crystal  space group  method  phonon-limited resistivity at 300 K [μΩ cm]
WIr3  P63/mmc  ML-r²SCAN  17.3
Hf11Ga10Mo2Pd6  I4/mcm  ML-r²SCAN  104
Au$_2$HgZn$_2$AlMg$_8$  No. 156  ML-GGA-PBEsol  12.0
SrCu2P2  I4/mmm  ML-r²SCAN  37.5
Pd$_2$Sc$_5$  No. 66  ML-GGA-PBEsol  184
ZrScSb  No. 129  ML-r²SCAN  37.0
Pr3Ti28Ge8N22  P42/mnm  ML-r²SCAN  63
FeCo$_2$Se$_4$  No. 12  ML-r²SCAN  99